Estimates for ideal, clean interfaces

| compound | method | work of separation W_sep [J m-2] |
|---|---|---|
| Sc2C(10-10) with a PdCoO2(0001) overlayer | ML-estimated r2SCAN+rVV10 | 4.85 |